Machine-learning estimates, not calculations

We ran estimated HSE on Mg on Si's site next to interstitial vanadium (V, which isn't a vacancy) in 4H-SiC (space group P63mc) and found that its association energy (energy cost of separating the pair) for Mg_Si[-] + vanadium_i[2+] -> (Mg_Si-vanadium_i)[+] is 3.02 eV.
When a single P atom replacing Al directly beside one Mg atom in place of a host Al atom in α-Al2O3 is calculated with estimated HSE06, the binding energy at E_F = mid-gap is 1.09 eV.
We ran ML-HSE06 on F on O's site next to interstitial C in α-quartz GeO2 (space group P3121) and found that its binding energy when E_F lies at the host's own trapped hole's level is -0.99 eV.
When interstitial Cu next to interstitial O in monoclinic HfO2 is calculated with ML-estimated HSE06 (remark: shallow levels aren't counted), the depth of the +2/0 level below the CBM is 3.82 eV.